Machine-learning estimates, not calculations

P4/mmm FePt(001) on a P2$_{1}$/c Ba$_{2}$Bi$_{2}$O$_{5}$(100) substrate
functional: ML-r2SCAN+rVV10
remark: this method failed a lab check: work of separation
work of separation: 1.66 J/m²

P4/mmm BaNb$_{7}$O$_{9}$(001) on a P$\bar{3}$m1 SrZn$_{2}$As$_{2}$(10$\bar{1}$1) substrate
functional: ML-r2SCAN+rVV10
remark: this method failed a lab check: work of separation
work of separation: 1.01 J/m²

P-3m1 Ti2O(0001) on P-3m1 CaMg2As2(0001)
functional: ML-r2SCAN+rVV10
remark: this method failed a lab check: work of separation
work of separation: 1.68 J/m²

Fm$\bar{3}$m Au(110) on a R$\bar{3}$m B$_{6}$As(10$\bar{1}$1) substrate
functional: ML-r2SCAN+rVV10
remark: this method failed a lab check: work of separation
work of separation: 2.44 J/m²

P63/mmc Na3As(10-10) on Pnma BaI2(001)
functional: ML-r2SCAN+rVV10
work of separation: 0.48 J/m²

Fm$\bar{3}$m Co$_{2}$MnSi(111) on a P4/mmm MnAl(001) substrate
functional: ML-r2SCAN+rVV10
work of separation: 4.58 J/m²

P6$_{3}$/mmc Zr(10$\bar{1}$1) on a R$\bar{3}$m PtCoO$_{2}$(11$\bar{2}$0) substrate
functional: ML-r2SCAN+rVV10
work of separation: 4.98 J/m²

O-terminated delafossite-type PtCoO$_{2}$(0001)/Zr(0001) interface
functional: ML-r2SCAN+rVV10
remark: this method has passed no lab check, and failed one on pairs that react
work of separation: 5.87 J/m²

Pmc2$_{1}$ ScAlN$_{2}$(010) [wurtzite (10-10)] on a P2/c ScTaO$_{4}$(010) substrate
functional: ML-r2SCAN+rVV10
work of separation: 1.78 J/m²

Fm$\bar{3}$m Pt(111) on a Fm$\bar{3}$m Mg$_{2}$Sn(111) substrate
functional: ML-r2SCAN+rVV10
remark: this method failed a lab check: work of separation
work of separation: 2.48 J/m²

Pm$\bar{3}$m MgAg(100) on an I$\bar{4}$2m Cu$_{2}$CdGeSe$_{4}$(001) substrate
functional: ML-r2SCAN+rVV10
remark: this method failed a lab check: work of separation
work of separation: 1.37 J/m²

P3$_{2}$21 SiO$_{2}$(01$\bar{1}$1) on a Fm$\bar{3}$m PbS(110) substrate
functional: ML-r2SCAN+rVV10
work of separation: 0.59 J/m²